Estimates from a network trained on simulations for materials that may not exist (not first-principles results).

C2H10OGa (P-43m)
functional: ML-r2SCAN+rVV10
estimated least direct gap: 5.63 eV